Predictions of a model fitted to DFT for known or invented materials (not calculations).

Formula & Space group & Case & Method & Remark & Result \\
\hline
tetragonal MoO2 (100) on a cubic PbSe (100) substrate & - & - & ML-r2SCAN+rVV10 & this method failed a lab check & ideal work of separation 0.4 J m⁻² \\
monoclinic Ge1 O3 Y1 & Cc & - & ML-r2SCAN+U & - & average electron effective mass 1.5 m_0 \\
orthorhombic Al1 Nb1 O5 V1 & Pnma & (100) slab & ML-r2SCAN meta-GGA & - & E_vac − E_VBM 3.9 eV \\
K6Li4Ba5Mg5H30 & R-3m & - & ML-r2SCAN meta-GGA & - & estimated band gap 2.9 eV \\